KFrC2Cl6 (space group R3) was studied in ML-r²SCAN+rVV10, where its ΔE(VB1–VB2) equals 0.006 eV.
Within ML-r2SCAN, Ca2CuO2Cl (space group R-3m) is found to have a ΔE(VB1–VB2) of 0.001 eV.
Na5AgAs2 (space group P63/mmc) was studied in ML-r2SCAN, where its ΔE(VB1–VB2) equals 0.001 eV.
Within ML-r2SCAN, AgTlZrSe3 (space group P21/m) is found to have a ΔE(VB1–VB2) of 0.219 eV.
Within ML-r2SCAN, YAl3B10S12O9 (space group R32) is found to have a ΔE(VB1–VB2) of 0.015 eV.
Within ML-r2SCAN, CaAg2SnF8 (space group P2/m) is found to have a ΔE(VB1–VB2) of 0.135 eV.
Cs2CuVS4 (space group Fddd) was studied in ML-r²SCAN+rVV10, where its ΔE(VB1–VB2) equals 0.001 eV.
Na3SbAs2Se6 (space group Cc) was studied in ML-r²SCAN+rVV10, where its ΔE(VB1–VB2) equals 0.087 eV.